Surrogate-model predictions

{"compound": "beta-Ga2O3", "space_group": "C2/m", "system": "N_i-O_i pair", "method": "ML-estimated HSE06", "remark": "shallow levels aren't counted", "thermodynamic +2/+1 level above the valence band [eV]": 1.18}
{"compound": "bixbyite Sc2O3", "system": "first-neighbour pair formed by Cl substituting for O and the C-on-O substitution", "method": "ML-predicted HSE06", "remark": "shallow levels aren't counted", "thermodynamic +1/-1 level above the valence band [eV]": 3.21}
{"compound": "anatase TiO2", "system": "Co interstitial beside substitutional Be on the Ti sublattice", "method": "ML-predicted HSE06", "remark": "shallow levels aren't counted", "transition level above valence band (+1/0) [eV]": 1.83}
{"compound": "α-Al2O3", "system": "S_O-H_i complex", "method": "ML-HSE06", "binding energy (positive if they attract) (S_O(+4) + H_i(+1) → S_O–H_i(+5)) [eV]": -0.99}
{"compound": "zinc-blende GaP", "space_group": "F-43m", "system": "nearest-neighbour configuration of a single F atom replacing P and substitutional Be on the Ga site", "method": "ML-HSE06", "binding energy (positive if they attract) (between neutral defects) [eV]": 2.05}
{"compound": "wurtzite GaN", "space_group": "P63mc", "system": "Ba on Ga's site next to Te on N's site", "method": "estimated HSE06", "energy lowering upon pairing, Ba_Ga(-1) + Te_N(+1) → Ba_Ga–Te_N(0) [eV]": 0.85}
{"compound": "c-BN", "system": "Ga_B-In_B complex", "method": "ML-estimated HSE06", "binding energy of the neutral pair [eV]": -0.39}
{"compound": "tetragonal GeO2", "system": "complex of a single C interstitial and one Be atom in place of a host Ge atom at nearest-neighbour separation", "method": "ML-HSE06", "binding energy for Be_Ge(-2) + C_i(+4) → Be_Ge–C_i(+2) [eV]": 5.54}
{"compound": "bixbyite In2O3", "system": "substitutional C on the In sublattice next to a Ti_In substitution", "method": "ML-predicted HSE06", "remark": "shallow levels aren't counted", "thermodynamic charge transition level (+3/+2) from the valence band [eV]": 0.22}
{"compound": "diamond cubic Si", "system": "nearest-neighbor pair of a Si interstitial and a Si interstitial", "method": "ML-predicted HSE06", "remark": "shallow levels aren't counted", "ε(+1/0) − E_V [eV]": 0.37}
{"compound": "hafnon, HfSiO4", "system": "W_Si substitutional defect next to the Re-on-Si substitution", "method": "estimated HSE06", "stabilization energy of the pair in Re_Si(-2) + W_Si(-2) → Re_Si–W_Si(-4) [eV]": 0.11}
{"compound": "β-Si3N4", "system": "Te at a N site paired with a Si vacancy", "method": "estimated HSE06", "remark": "shallow levels aren't counted", "-2/-3 level below the conduction band minimum [eV]": 2.27}
{"compound": "rutile SnO2", "system": "O on Sn's site next to interstitial Be", "method": "ML-estimated HSE06", "remark": "shallow levels aren't counted", "distance of the +1/0 level below the conduction band [eV]": 1.22}
{"compound": "polar orthorhombic HfO2", "system": "N on O's site next to Sc on Hf's site", "method": "ML-estimated HSE06", "remark": "shallow levels aren't counted", "thermodynamic charge transition level (+4/+3) from the valence band [eV]": 1.22}
{"compound": "rhombohedral perovskite LaAlO3", "system": "substitutional Ge on the Al sublattice paired with an Y_Al substitution", "method": "ML-HSE06", "binding energy associated with Ge_Al(+1) + Y_Al(0) → Ge_Al–Y_Al(+1) [eV]": 0.06}
{"compound": "4H-SiC", "system": "substitutional Ga on the C site directly beside the Cr_i defect", "method": "ML-HSE06", "complex binding energy for total charge -1 [eV]": 0.46}
{"compound": "alpha-quartz SiO2", "space_group": "P3221", "system": "barium replacing a silicon atom next to interstitial oxygen", "method": "ML-predicted HSE06", "remark": "shallow levels aren't counted", "location of ε(+1/0) above the valence band edge [eV]": 1.4}
{"compound": "cuprite Cu2O", "system": "nearest-neighbour configuration of the N_O substitutional defect and In occupying one Cu site", "method": "ML-HSE06", "binding energy (positive if they attract) (Fermi level at the valence band's top) [eV]": 0.4}
{"compound": "cubic Y2O3", "space_group": "Ia-3", "system": "H_i defect and a single H interstitial on neighbouring sites", "method": "ML-predicted HSE06", "binding energy, neutral complex from neutral partners [eV]": 4.28}
{"compound": "diamond-cubic Ge", "system": "P on Ge's site next to interstitial Li", "method": "surrogate HSE06", "pair binding energy for a Fermi level at mid-gap [eV]": -0.38}
{"compound": "InGaZnO4", "space_group": "P2/m", "system": "Co interstitial carrying total charge 0, ordered crystalline", "method": "ML-predicted r2SCAN", "migration barrier [eV]": 0.41}
{"compound": "C", "space_group": "Fd-3m", "system": "Sb atom occupying a C site paired with a Be_i interstitial", "method": "ML-predicted HSE06", "remark": "shallow levels aren't counted", "position of the +1/-1 level above the VBM [eV]": 5.12}
{"compound": "zinc-blende BAs", "system": "S substituting for As next to a single Be interstitial", "method": "ML-predicted HSE06", "binding energy of the neutral pair [eV]": 0.31}
{"compound": "Au", "space_group": "Fm-3m", "system": "Cr migration by the vacancy mechanism, fcc, on Au's site, paired with a vacancy of Au", "method": "surrogate r2SCAN", "long-range migration barrier [eV]": 0.77}